Machine-learning estimates, not calculations

estimated r²SCAN+rVV10 gives AgCd2GaS4(100) (Pmn2_1) covered by OsAl2(001) (I4/mmm) an ideal work of separation of 1.5 J/m².

estimated r²SCAN+rVV10 gives TiIr3(111) (Pm-3m) covered by PdSb2(111) (Pa-3) an ideal work of separation of 3 J/m².